| formula | space group | system | theory | remark | result |
|---|---|---|---|---|---|
| monoclinic Zn₄AgNi | C2/m | - | ML-r²SCAN | - | bulk elastic modulus 120 GPa |
| a-Te-Ge-Si-Ga-Se (22 at.% Ge, 18 at.% Si, 12 at.% Ga and 11 at.% Se, balance Te) | - | - | an ML model of a learned potential | - | ρ 4.66 g/cm^3 |
| NaPO3 | P21/c | (001) surface, from the bulk band edges | ML-r²SCAN | - | VBM depth below vacuum 7.57 eV |
| ZrCu₅ on top of aluminum nitride (0001) | - | - | ML-r²SCAN | - | interfacial energy σ 1.68 J m-2 |
| TbNiSb | F-43m | - | ML-r²SCAN | - | hole effective mass mp* 0.33 m_e |
| MnMgB4 | Cmmm | - | ML-r²SCAN | - | bulk resistivity at room temperature 25.4 uOhm cm |
| Si₁₋ₓGeₓ (x = 0.90625)/AlₓGa₁₋ₓAs (x = 0.125) heterostructure on a (001) Si₀.₂₅Ge₀.₇₅ substrate | - | - | ML-HSE06 with spin–orbit coupling | this method failed a lab check | conduction-band offset (Al₀.₁₂₅Ga₀.₈₇₅As minus Si₀.₀₉₃₇₅Ge₀.₉₀₆₂₅) 0.01 eV |
| hexagonal NbTaS₃ | P6₃22 | (0001) facet, from the bulk band edges | ML-HSE06 | - | VBM depth below vacuum 4.24 eV |
| Si₀.₅₉₃₇₅Ge₀.₃₁₂₅Sn₀.₀₉₃₇₅/Si₁₋ₓGeₓ (x = 0.8125) heterostructure on a (001) Si₀.₂₅Ge₀.₇₅ substrate | - | - | ML-HSE06 with spin–orbit coupling | this method failed a lab check | valence-band offset (Si₀.₅₉₃₇₅Ge₀.₃₁₂₅Sn₀.₀₉₃₇₅ minus Si₀.₁₈₇₅Ge₀.₈₁₂₅) -0.19 eV |
| a-Se-Ge-Sb (32 at.% Ge and 21 at.% Sb, balance Se) | - | - | ML-r2SCAN+D3 | a learned potential made the glass | estimated electronic band gap ignoring tail states 1.27 eV |
| hexagonal Rh₆LaGe₄ | P6̄m2 | (213̄0) facet | ML-r²SCAN | - | work function 4.03 eV |
| a-ITZO (In:Zn:Sn = 74:17:9) | - | - | ML-r2SCAN+rVV10 | a learned potential made the glass | Young's modulus (Y) 109 GPa |
| P63/mmc Mo2GaC(0001) on F-43m BAs(111)B | - | - | ML-r2SCAN+rVV10 with HSE06 band edges | this method failed a lab check | Ec − EF at the interface 1.19 eV |
| tetragonal In₂Al₃Zr₅Y₁₀N₅ | P4/mmm | (103) facet | ML-BEEF-vdW, on RPBE's structures | - | H adsorption energy (BEEF-vdW) -1.02 eV |
| triclinic RuInCu₂O₆ | P1̄ | (010) facet, from the bulk band edges | ML-HSE06 | - | VBM depth below vacuum 6.73 eV |
| ScGa3 | Pm-3m | (111) surface | ML-RPBE | - | RPBE adsorption energy of H 0.14 eV |
| monoclinic ZnMnSrTeO₂ | C2/c | - | ML-r2SCAN+rVV10 | - | enthalpy of formation -1.84 eV/atom |
| palladium monogermanide on top of aluminum antimonide (001) | - | - | ML-r²SCAN | - | interfacial energy σ 0.39 J m-2 |
| Sb(0001) on WO3(−101) (monoclinic tungsten trioxide structure) | - | - | ML-r2SCAN+rVV10 with HSE06 band edges | - | Ec − EF at the interface 0.15 eV |
| amorphous Co77Hf8Mg15 | - | - | ML-r²SCAN | a learned potential made the glass | energy of formation 0.04 eV/atom |
| tetragonal In₂Eu₂Ca₂N | I4₁/amd | (112) facet | an ML model of the study of adsorption in HSE06 (starting from r2SCAN's structures) | - | N adsorption energy (HSE06) -0.37 eV |
| Ba5Bi2O10 | Cc | at 300 K | ML-r²SCAN | - | isotope-pure lattice thermal conductivity (LTC) 0.73 W m-1 K-1 |
| rhombohedral SnCa₂Br₆ | R3̄m | (112̄0) facet | ML-r²SCAN | - | N adsorption energy (r2SCAN) 2.11 eV |
| YGaₓLu₁₋ₓO₃ (x = 0.75)/BaₓSr₁₋ₓTiO₃ (x = 0.5) heterostructure on a (001) SrSnO₃ substrate | - | - | an ML model of a dielectric-dependent hybrid with spin–orbit coupling | this method failed a lab check | conduction-band offset (Ba₀.₅Sr₀.₅TiO₃ minus YGa₀.₇₅Lu₀.₂₅O₃) -2.32 eV |
| dimolybdenum boride (101) with an antimony(0001) overlayer | - | - | ML-r2SCAN+rVV10 | this method failed a lab check | work of separation W_sep 2.22 J m-2 |
| LiBiOS | C2/m | - | ML-r2SCAN+rVV10 | - | bulk elastic modulus 46.0 GPa |
| cubic HgNa₆Cl₈ | Fm3̄m | - | ML-r²SCAN | - | hole effective mass mp* 3.4 m_e |
| tetragonal Ba₃N₂ (tribarium dinitride) | I4̄2d | (103) facet, from the bulk band edges | ML-r2SCAN+rVV10 | - | VBM depth below vacuum 2.00 eV |
| cubic IrZrBa₂O₆ | Fm3̄m | - | ML-r²SCAN | - | bulk elastic modulus 180 GPa |
| CuW23N48 | C222 | - | ML-HSE06 | - | estimated electronic band gap 0.18 eV |
| AlₓGa₁₋ₓN (x = 0.375)/In₀.₁₂₅Al₀.₅₆₂₅Ga₀.₃₁₂₅N heterostructure on a (0001) GaN substrate | - | - | ML-HSE06 with spin–orbit coupling | this method failed a lab check | valence-band offset (Al₀.₃₇₅Ga₀.₆₂₅N minus In₀.₁₂₅Al₀.₅₆₂₅Ga₀.₃₁₂₅N) -0.03 eV |
| film of hexagonal silver cobalt oxide (101̄0) on cubic indium phosphide (110) | - | - | ML-r2SCAN+rVV10 with HSE06 band edges | - | valence-band offset (AgCoO₂ minus InP) -0.79 eV |